Neural-network predictions for known or invented materials

At the ML-r2SCAN with HSE06 band edges level, Rh at the Li position in Li2O (space group #62) (remark: further charges may be stable) shows a trap level E_t − E_v (+1/0) of 3.22 eV.

At the ML-DD-RSH-CAM level, a missing O atom in Zr2ON2 (space group #12) (remark: further charges may be stable) shows a trap level E_t − E_v (+1/0) of 2.61 eV.